Crystal	Space group	Functional	Interband part of Im ε(ω) at a photon energy of 3 eV
Ti7In2FeGe3	P-62m, no. 189	ML-r²SCAN	14.8
Zr2Ta2GaB6	P-6m2	ML-r²SCAN	16.1
La6Fe8Bi3Sb9Os4	P-4m2, no. 115	ML-r²SCAN	13.4
CuAu2AsSe4	I-4, no. 82	ML-r²SCAN+rVV10	8.9
Tl2Ga9Se4	Cmmm	ML-r²SCAN	17.9
Ba5Sr5Mn3Sn6Au2	P63/mcm, no. 193	ML-r²SCAN	9.4
Cu5BiS5	C2/m, no. 12	ML-r²SCAN	8.1
MgTa2Zn	P-6m2	ML-r²SCAN	15.7
Sc2ZrGaC	P4/mmm, no. 123	ML-r²SCAN	17.2
Sr2PdCu3Si4	P-4m2, no. 115	ML-r²SCAN	6.78
Lu2OsIn	P4/mmm, no. 123	ML-r²SCAN	14.9
BaCuSn	Pnma, no. 62	ML-r²SCAN	11.1